Task: estimate the ML-HSE06 result for Ca₂VO₃(PaO₄) [Cm].
Answer: high-frequency dielectric constant ε∞ 3.4

Q: What does ML-HSE06 give for the (120) face of Y₂NiRuO₆ [I4/m] (from the bulk band edges)?
A: The ionisation energy is 5.2 eV.

Task: estimate the ML-r2SCAN result for Pu₃Zr₃Co₃Si₈ [Pmn2₁].
Answer: estimated band-gap energy 0.0 eV

Q: What does ML-HSE06 give for Ge₇TePo₅ [Cmcm]?
A: The estimated band-gap energy is 0.0 eV.

Task: estimate the ML-r2SCAN+rVV10 result for amorphous tin zinc aluminum oxide (Sn₀.₆Zn₀.₂₄Al₀.₁₆O₁.₆₈) (remark: a learned potential made the glass).
Answer: mass density 6.0 g/cm3

Q: What does ML-r2SCAN+rVV10 give for a-Ta-Ti-Ge-O (cation ratio Ta:Ti:Ge = 86:10:4) (remark: a learned potential made the glass)?
A: The elastic modulus is 93 GPa.

Task: estimate the ML-r2SCAN+rVV10 result for C₁₂H₁₀AgN₃O₅ [C2].
Answer: average electron effective mass 6 m0

Q: What does ML-r2SCAN+rVV10 give for UBiB4Se12 [I4cm]?
A: The estimated band-gap energy is 1.1 eV.

Q: What does ML-r2SCAN give for Sc₂In₂TeRhSeS [P2/m]?
A: The formation energy per atom is -1.2 eV atom⁻¹.

Task: estimate the ML-r2SCAN result for Fr₃BiF₆ [P2₁/c].
Answer: average electron effective mass 1.4 m0

Q: What does ML-r2SCAN+rVV10 give for PbSeS₃ [R3m]?
A: The bulk elastic modulus is 27 GPa.

Q: What does ML-r2SCAN+rVV10 give for amorphous silicon hafnium niobium tantalum oxide (Si₀.₅₆Hf₀.₂₇Nb₀.₁₃Ta₀.₀₄O₂.₀₈₅) (remark: a learned potential made the glass)?
A: The elastic modulus is 73 GPa.

Task: estimate the ML-r2SCAN result for a-SiMgTiON (31.3 at.% Si, 3.9 at.% Mg, 3.5 at.% Ti, 37.4 at.% O and 23.9 at.% N) (remark: a learned potential made the glass).
Answer: energy of formation per atom -2.1 eV atom⁻¹

Q: What does ML-r2SCAN give for La(SeH)₂Cl [P2₁/m]?
A: The effective mass of holes is 0.9 m0.

Q: What does ML-r2SCAN+rVV10 give for amorphous Ge64Ca36 oxide (remark: a learned potential made the glass)?
A: The elastic modulus is 67 GPa.

Q: What does ML-HSE06 + SOC give for In0.3125Ga0.6875Sb/In0.5625Al0.4375As0.5625Sb0.4375 on In0.125Al0.875Sb(001) (remark: this method failed a lab check)?
A: The valence band offset ΔEv (positive if lower in In₀.₅₆₂₅Al₀.₄₃₇₅As₀.₅₆₂₅Sb₀.₄₃₇₅) is 0.4 eV.

Task: estimate the ML-HSE06 + SOC result for Ge/Al0.75Ga0.25As0.9375Sb0.0625 on GaAs0.8125P0.1875(001) (remark: this method failed a lab check).
Answer: conduction band offset ΔEc (positive if lower in Ge) 0.0 eV

Q: What does ML-r2SCAN give for the interface between largely disordered AlPt and amorphous HfSiO₄ (remark: a learned potential made the glass; this method failed a lab check)?
A: The WF_eff is 4.3 eV.

Task: estimate the ML-r2SCAN result for La3Nb2AuO10 [P-1] (at 300 K).
Answer: isotopically pure κph 2.3 W m-1 K-1

Q: What does ML-r2SCAN+rVV10 with HSE06 band edges give for the Ti₂AlC(0001)/CaTiO₃(010) interface, fit 4 (remark: this method failed a lab check)?
A: The Ec − EF at the interface is 0.2 eV.

Q: What does ML-r2SCAN give for SrLa₃Al₈ [P3m1]?
A: The bulk elastic modulus is 64 GPa.

Task: estimate the ML-r2SCAN+rVV10 result for Na₂PdCl₆ [R-3].
Answer: effective mass of holes 4 m0

Task: estimate the ML model of a dielectric-dependent hybrid + SOC result for the junction between β-Ga₂O₃ and β-Al₀.₂₅In₀.₅Ga₁.₂₅O₃ (substrate: β-Al₀.₇₅In₀.₅Ga₀.₇₅O₃(−201)) (remark: this method failed a lab check).
Answer: valence band offset ΔEv (positive if lower in β-Al₀.₂₅In₀.₅Ga₁.₂₅O₃) -0.3 eV

Q: What does ML-r2SCAN+rVV10 give for Cs₄Lu₄Be₃ZnSe₁₂ [Cmcm] (absolute temperature 300 K)?
A: The isotopically pure κph is 1.2 W m-1 K-1.